Machine-learning estimates, not calculations

Crystal  Method  Remark  W_sep [J/m²]
tetragonal W5Si3 (110) on top of rhombohedral Bi (01-12)  ML-estimated r2SCAN+rVV10  -  2.2
cubic FeCo (110) on top of cubic La2O3 (110)  ML-estimated r2SCAN+rVV10  this method failed a lab check: work of separation  1.1
LiCl (001) covered by Ru (0001)  ML-estimated r2SCAN+rVV10  this method failed a lab check: a work of adhesion's change between two substrates  0.5
cubic TiW (100) [bcc (100)] on top of cubic BaTe (100)  ML-estimated r2SCAN+rVV10  this method failed a lab check: work of separation  1
cubic CoSi (111) on top of cubic LaMg2 (111)  ML-estimated r2SCAN+rVV10  -  3.7
TaN (11-20) [P-62m] on top of cubic LaPd3 (100)  ML-estimated r2SCAN+rVV10  -  2.6
hexagonal K3P (10-10) on top of trigonal TiS2 (0001)  ML-estimated r2SCAN+rVV10  -  0.8
cubic TiRu (111) on top of hexagonal NiSb (10-11)  ML-estimated r2SCAN+rVV10  -  3.9
tetragonal PbTiO3 (100) on top of orthorhombic Sb2Se3 (101)  ML-estimated r2SCAN+rVV10  -  0.5
hexagonal Zr (0001) on top of rhombohedral BiFeO3 (11-20)  ML-estimated r2SCAN+rVV10  this method failed a lab check: work of separation  4.6
orthorhombic MgTe2O5 (010) on top of TiO2 (100) [P4_2/mnm]  ML-estimated r2SCAN+rVV10  -  0.6
I4/m Ti5Te4(110) on Fm-3m SnTe(100)  ML-estimated r2SCAN+rVV10  this method failed a lab check: work of separation  0.4
fluorite-type NiSi2 (110) on top of cubic TiIr3 (110)  ML-estimated r2SCAN+rVV10  -  4.9
Pm-3m PaIr3(110) on Pnnm InS(010)  ML-estimated r2SCAN+rVV10  this method failed a lab check: work of separation  2.9
R-3m Bi2GeTe4(0001) on I4/mmm Bi2O2Se(103)  ML-estimated r2SCAN+rVV10  -  0.4
Fm-3m Ir(111) on R-3 CaPtF6(01-12)  ML-estimated r2SCAN+rVV10  this method failed a lab check: work of separation  0.8